Rough figures, taken from calculations and perturbed at random

Calculations on a complex of a Cu interstitial and Al on the Si site in alpha-quartz SiO2 (P3221) with approximate HSE yield a binding energy E_b for Al(Si)[-] + Cu(i)[2+] ⇌ (Al(Si)–Cu(i))[+] (energy released on pairing) of 2.62 eV.
With approximate HSE, we obtain for a complex of a Ni interstitial and a substitutional Sn dopant in c-Si (remark: Sn_Si–Ni_i(0) is lower with its parts further apart) a binding energy E_b for neutral pair from neutral constituents (energy released on pairing) of -0.41 eV.
Calculations on Ca on Al's site next to F on O's site in α-Al2O3 (R-3c) with approximate HSE yield a binding energy E_b for Ca(Al)[-] + F(O)[-] ⇌ (Ca(Al)–F(O))[2-] (energy released on pairing) of 0.89 eV.
With approximate HSE, we obtain for interstitial Be (Be(i)) diffusion in zircon-type ZrSiO4 (charge state +2) a migration barrier height along [0 0 1] of 0.64 eV.
With approximate HSE, we obtain for a Hf vacancy in ordered Hf0.5Zr0.5O2 (Pc) (alloy with ordered site occupancy) (remark: the host may rearrange around v_Hf(-1); v_Hf can rearrange into a lower defect) a (-/2-) defect level above the top of the valence band of 1.94 eV.
Calculations on a complex of O on the C site and Mg on the Si site in 4H-SiC with approximate HSE yield a (0/-) defect level above the top of the valence band of 3.08 eV.
Calculations on a vacancy of O next to a vacancy of O in cubic Sc2O3 (Ia-3) with approximate HSE yield a binding energy E_b for Fermi level at the host's own trapped hole's level (energy released on pairing) of -0.99 eV.
Calculations on a complex of Sr on the Hf site and In on the Hf site in monoclinic HfO2 (P21/c) with approximate HSE (remark: the host may rearrange around In_Hf–Sr_Hf(+2); the host may rearrange around Sr_Hf(+2)) yield a binding energy E_b for In(Hf)[0] + Sr(Hf)[2+] ⇌ (In(Hf)–Sr(Hf))[2+] (energy released on pairing) of 0.23 eV.
Calculations on a complex of P on the Te site and Ag on the Cd site in zinc-blende CdTe with approximate HSE yield a binding energy E_b for Ag(Cd)[-] + P(Te)[-] ⇌ (Ag(Cd)–P(Te))[2-] (energy released on pairing) of -0.35 eV.
Calculations on vacancy-assisted diffusion of substitutional La on In sites in bixbyite In2O3 (charge state -3) with approximate r²SCAN yield a migration barrier for 3D diffusion of 1.98 eV.
Calculations on a complex of C on the N site and Be on the B site in hexagonal BN with approximate HSE yield a (0/-) defect level above the top of the valence band of 2.14 eV.
Calculations on a complex of S on the N site and O on the N site in wurtzite AlN with approximate HSE yield a binding energy E_b for O(N)[+] + S(N)[+] ⇌ (O(N)–S(N))[2+] (energy released on pairing) of -0.47 eV.
With approximate r²SCAN, we obtain for Be migration by the interstitial mechanism in MgO (Fm-3m) (rock-salt, charge +2) a migration barrier for 3D diffusion of 1.74 eV.
Calculations on a complex of Fe on the Ga site and Al on the Ga site in monoclinic Ga2O3 with approximate HSE yield a binding energy E_b for Al(Ga)[0] + Fe(Ga)[-] ⇌ (Al(Ga)–Fe(Ga))[-] (energy released on pairing) of -0.19 eV.
Calculations on F on O's site next to Sn on Ga's site in InGaZnO4 (P2/m) (an ordered alloy) with approximate HSE yield a binding energy E_b for n-type limit, E_F = E_c (energy released on pairing) of -0.2 eV.
With approximate HSE, we obtain for a complex of a H interstitial and Se on the P site in ZB InP a binding energy E_b for Se(P)[+] + H(i)[+] ⇌ (Se(P)–H(i))[2+] (energy released on pairing) of -0.21 eV.
With approximate HSE, we obtain for a complex of a Ga vacancy and Sc on the Ga site in alpha-GaN (remark: Sc_Ga–v_Ga can rearrange into a lower defect) a (+/0) defect level above the top of the valence band of 0.78 eV.
Calculations on C on Si's site next to C on Si's site in beta-Si3N4 (P63/m) with approximate HSE (remark: C_Si–C_Si(-4) may not be converged) yield a (2-/4-) defect level above the top of the valence band of 4.68 eV.
Calculations on interstitial Ag (Ag(i)) diffusion in anatase TiO2 (charge state +2, unpaired electrons: 1) with approximate r²SCAN yield a migration barrier for 3D diffusion of 0.59 eV.
Calculations on a complex of Se on the As site and Be on the Ga site in zinc-blende GaAs with approximate HSE yield a binding energy E_b for Be(Ga)[-] + Se(As)[+] ⇌ (Be(Ga)–Se(As))[0] (energy released on pairing) of 0.36 eV.
With approximate HSE, we obtain for a complex of a Zn vacancy and S on the O site in B4 ZnO (remark: S_O–v_Zn can rearrange into a lower defect) a binding energy E_b for neutral pair from neutral constituents (energy released on pairing) of 2.18 eV.
With approximate HSE, we obtain for a complex of Ti on the Zr site and Sc on the Zr site in monoclinic ZrO2 a binding energy E_b for Sc(Zr)[0] + Ti(Zr)[0] ⇌ (Sc(Zr)–Ti(Zr))[0] (energy released on pairing) of 0.23 eV.
Calculations on a complex of Cl on the Se site and Cl on the Se site in zinc-blende ZnSe (F-43m) with approximate HSE (remark: the host may rearrange around Cl_Se–Cl_Se(0)) yield a binding energy E_b for neutral pair from neutral constituents (energy released on pairing) of 0.31 eV.
Calculations on Al on La's site next to Zr on La's site in hexagonal La2O3 (P-3m1) with approximate HSE yield a (+/-) defect level above the top of the valence band of 4.55 eV.
With approximate HSE, we obtain for a complex of a H interstitial and Zn on the Ga site in CuAu-I ordered In0.5Ga0.5As (P-4m2) (alloy with ordered site occupancy) a binding energy E_b for E_F = E_v + E_g/2 (energy released on pairing) of 0.76 eV.
With approximate r²SCAN, we obtain for Cu migration by the interstitial mechanism in GaSb (F-43m) (zinc-blende, charge +1) a migration barrier for 3D diffusion of 0.07 eV.
With approximate HSE, we obtain for a complex of a H interstitial and Mg on the Ti site in tetragonal TiSrO3 (I4/mcm) (remark: sensitive to the host's soft mode; the perfect host can distort, which the reference lacks) a binding energy E_b for E_F = E_v + E_g/2 (energy released on pairing) of 0.36 eV.
Calculations on Pt migration by the vacancy mechanism in Ir (Fm-3m) (fcc, on Ir's site, paired with a vacancy of Ir) with approximate r²SCAN yield a migration barrier for 3D diffusion of 2.68 eV.
With approximate HSE, we obtain for a zinc divacancy in zinc-blende ZnTe (remark: v_Zn–v_Zn can rearrange into a lower defect) a binding energy E_b for V(Zn)[2-] + V(Zn)[2-] ⇌ (V(Zn)–V(Zn))[4-] (energy released on pairing) of -1.44 eV.
With approximate r²SCAN, we obtain for interstitial Mn (Mn(i)) diffusion in cuprite Cu2O (charge state +1, unpaired electrons: 4) (remark: In r2SCAN a form with the displaced host atom further from the guest, or the host further rearranged, lies up to 0.3 eV below the lowest compact form) a migration barrier for 3D diffusion of 0.93 eV.
With approximate HSE, we obtain for Al on C's site next to P on C's site in C (Fd-3m) a binding energy E_b for n-type limit, E_F = E_c (energy released on pairing) of -0.87 eV.
Calculations on vacancy-assisted diffusion of substitutional La on B sites in zinc-blende BAs (charge state -3) with approximate HSE yield a migration barrier for 3D diffusion of 3.42 eV.